Machine-learning estimates, not calculations

compound  space group  case  theory  result
BAs  -  -1 state of Sb atom at an interstitial site, zinc-blende  ML-estimated HSE06  hopping barrier for long-range diffusion 1.7 eV
CaF2  Fm-3m  Ge migration by the interstitial mechanism, fluorite-type, charge -2  estimated r2SCAN  kinetic barrier to long-range diffusion 0.98 eV
ZrO2  P42/nmc  Te interstitial [0], tetragonal  ML-r2SCAN  kinetic barrier to long-range diffusion 1.11 eV
SiC  -  interstitially diffusing S in charge state +1, 3C  estimated r2SCAN  migration barrier 1.86 eV
WSe2  -  interstitial As atoms in the 0 charge state, bulk 2H  ML-HSE06  kinetic barrier to long-range diffusion 0.89 eV
ZnO  P63mc  Te migration by the interstitial mechanism, wurtzite, charge +2  estimated r2SCAN  activation energy for migration 0.8 eV
rutile TiO2  -  Fe interstitial carrying total charge 0  estimated HSE06  migration barrier 0.74 eV
HfO2  -  Ni on Hf moving with a neighbouring V_Hf carrying total charge -2, polar orthorhombic  ML-estimated r2SCAN  migration enthalpy 2.91 eV
GaP  F-43m  Si_P bound to a nearest-neighbour P vacancy, q = -2, zinc-blende  ML-HSE06  migration barrier 2.92 eV
GeO2  P42/mnm  Co atom at an interstitial site [+2], rutile  ML-estimated r2SCAN  migration barrier 0.51 eV
Si  Fd-3m  Be hopping via vacancies, diamond-cubic, on Si's site, paired with a vacancy of Si, charge -2  surrogate HSE06  diffusion barrier 1.82 eV
AlN  P63mc  As migration by the vacancy mechanism, wurtzite, on N's site, paired with a vacancy of N, charge -1  surrogate HSE06  diffusion barrier 5.03 eV
TiSi2  Fddd  Au migration by the vacancy mechanism, C54, on Ti's site, paired with a vacancy of Ti  ML-estimated r2SCAN  migration barrier 4.63 eV
Ge  Fd-3m  tungsten migration by the vacancy mechanism, diamond-cubic, on Ge's site, paired with a vacancy of Ge, charge -1  surrogate HSE06  migration barrier 1.65 eV
TiN  -  Pd_N-V_N pair, rock-salt  surrogate r2SCAN  migration barrier 3.41 eV
Y2O3  -  Cu_Y with a neighbouring V_Y in charge state -5, bixbyite  ML-r2SCAN  migration barrier 2.13 eV
litharge-type SnO  -  0 state of S_O bound to a nearest-neighbour O vacancy  ML-predicted r2SCAN  migration energy 1.95 eV
zinc-blende InP  -  I_int in charge state -1  estimated r2SCAN  energy barrier for diffusion (excluding formation) 0.92 eV
Si3N4  -  Te in interstitial configuration in the +2 charge state, β-phase  ML-r2SCAN  kinetic barrier to long-range diffusion 0.19 eV
rhombohedral YOF  -  mobile interstitial Pt in the +2 charge state  estimated r2SCAN  energy barrier for diffusion (excluding formation) 1.63 eV
Sc2O3  Ia-3  interstitial B atoms with charge -1, bixbyite  estimated r2SCAN  energy barrier for diffusion (excluding formation) 1.88 eV
BeO  P63mc  0 state of interstitial Pd atoms, wurtzite  ML-predicted HSE06  migration energy 0.72 eV
Pt  Fm-3m  vacancy-mediated Ta diffusion, fcc, on Pt's site, paired with a vacancy of Pt  ML-r2SCAN  migration enthalpy 1.35 eV
rock-salt MgO  -  mobile interstitial Ni with charge +1  ML-estimated r2SCAN  rate-limiting migration barrier 0.27 eV
ZnTe  F-43m  migration of interstitial S, zinc-blende, charge -2  ML-estimated r2SCAN  migration barrier 1.27 eV
YF3  Pnma  interstitial platinum diffusion, orthorhombic, charge +2  estimated HSE06  activation energy for migration 2.08 eV
cubic BN  -  Pt interstitial in charge state +1  ML-r2SCAN  rate-limiting migration barrier 1.45 eV
HfSiO4  -  Co interstitial carrying total charge +2, zircon-type  ML-predicted r2SCAN  migration energy 0.53 eV
Al2O3  -  substitutional Ta on the Al sublattice diffusing with a Al vacancy, q = -2, corundum  ML-r2SCAN  migration barrier 2.78 eV
GaAs  -  Pd(i)(0), zinc-blende  ML-estimated r2SCAN  migration barrier 0.3 eV
zircon, ZrSiO4  -  Sc_i carrying total charge +3  estimated r2SCAN  migration energy 0.53 eV
LaAlO3  R-3c  Ge on interstitial sites, q = +4, rhombohedral  ML-estimated r2SCAN  migration enthalpy 1.86 eV